Machine-learning estimates, not calculations

Im-3m Cr(100) on P42/n Zr3Si(100)
functional: estimated r2SCAN+rVV10
work of separation W_sep: 2.94 J/m^2

Ce(111) on Ta2C(01−11) (anti-CdI2 structure)
functional: estimated r2SCAN+rVV10
remark: this method has passed no lab check, and failed one on pairs that react
work of separation W_sep: 3.15 J/m^2